# Estimates from a network trained on simulations for materials that may not exist (not calculations)

With ML-r²SCAN, we obtain for amorphous H44C23N26Cu7 at 2.296 g/cm³ (remark: a learned potential made the glass) a static relative permittivity εr of 6.98.

With ML-r²SCAN, we obtain for ZnVO2(AsO4) (P21/c) a shear elastic modulus of 44.5 GPa.